Formula, Symmetry, Theory, T_vis of a 10 nm film [%]
Y5GeSb5, C2/m, ML-r²SCAN+rVV10, 37.1